Machine-learning estimates, not calculations

{"compound": "rutile GeO2", "space_group": "P42/mnm", "system": "Mn substituting for Ge immediately neighbouring a vacant Ge site", "method": "surrogate HSE06", "pair binding energy at total charge 0 [eV]": 1.2}
{"compound": "rutile SnO2", "system": "Mo_Sn substitutional defect paired with one Si atom in place of a host Sn atom at nearest-neighbour distance", "method": "estimated HSE06", "stabilization energy of the pair in Mo_Sn(+2) + Si_Sn(0) → Mo_Sn–Si_Sn(+2) [eV]": 0.36}